Machine-learning estimates, not calculations

C (Fd-3m), interstitial Ni atom and O on the C sublattice side by side
functional: estimated HSE06
binding energy for O_C(0) + Ni_i(+1) → O_C–Ni_i(+1): 2.35 eV

monoclinic HfO2, F-on-O substitution paired with La occupying one Hf site at nearest-neighbour distance
functional: ML-estimated HSE06
energy lowering upon pairing, F_O(+1) + La_Hf(-1) → F_O–La_Hf(0): 0.56 eV

diamond cubic Si (Fd-3m), Cu_i interstitial paired with interstitial nitrogen
functional: ML-predicted HSE06
binding energy (positive if they attract) (between neutral defects): 1.65 eV

4H-SiC, Ni interstitial adjacent to the C_i defect
functional: surrogate HSE06
remark: shallow levels aren't counted
energy of the +2/+1 transition above the valence band top: 0.91 eV

bixbyite In2O3 (Ia-3), Ca on the In site beside Ag replacing an In atom
functional: ML-predicted HSE06
remark: shallow levels aren't counted
-1/-2 level relative to the VBM: 1.7 eV

monoclinic ZrO2, Ba on Zr's site next to C on O's site
functional: surrogate HSE06
remark: shallow levels aren't counted
-1/-2 level, VBM-referenced: 3.43 eV

fcc Au, substitutional Cl on the Au sublattice diffusing with a Au vacancy
functional: ML-predicted r2SCAN
diffusion barrier: 0.46 eV

Ge, interstitially diffusing Ta with charge 0, diamond-cubic
functional: ML-r2SCAN
migration barrier: 1.77 eV

θ-Al2O3, nearest-neighbor pair of substitutional nitrogen on the oxygen sublattice and beryllium replacing an aluminum atom
functional: estimated HSE06
remark: shallow levels aren't counted
ε(+4/+3) above the valence band maximum: 0.36 eV

wurtzite GaN, C_i-Li_i complex
functional: ML-estimated HSE06
reaction energy gain for C_i(+2) + Li_i(+1) → C_i–Li_i(+3): -0.61 eV

wurtzite AlN, nearest-neighbour configuration of substitutional C on the Al site and S occupying one N site
functional: surrogate HSE06
energy lowering upon pairing, C_Al(+1) + S_N(+1) → C_Al–S_N(+2): 0.58 eV

β-Si3N4, substitutional lithium on the silicon sublattice paired with substitutional sulfur on the nitrogen sublattice
functional: ML-estimated HSE06
neutral complex dissociation energy: 6.23 eV

SiO2 (P3221), B interstitial with charge +1, α-quartz
functional: estimated r2SCAN
hopping barrier for long-range diffusion: 1.37 eV

ZnSe, Fe_int in the 0 charge state, zinc-blende
functional: ML-predicted r2SCAN
diffusion barrier: 0.48 eV

quartz-type GeO2, nearest-neighbour pair of one Al atom in place of a host Ge atom and interstitial Ni
functional: estimated HSE06
remark: shallow levels aren't counted
0/-1 level below the conduction band minimum: 1.66 eV

Hf0.5Zr0.5O2 in hafnia's polar orthorhombic form, with Hf and Zr in alternate (001) planes, Sr in place of one Hf atom beside Sb at a Zr site
functional: ML-estimated HSE06
remark: shallow levels aren't counted
+1/-1 ionization level above the VBM: 1.09 eV

wurtzite BeO, Be vacancy beside Sr substituting for Be
functional: ML-HSE06
reaction energy gain for Sr_Be(0) + v_Be(+1) → Sr_Be–v_Be(+1): 2.43 eV

InGaZnO4 (P2/m), Ga_O substitution paired with a Sn_Ga substitution, an ordered alloy
functional: ML-estimated HSE06
binding energy (positive if they attract) (Fermi level at mid-gap): -0.84 eV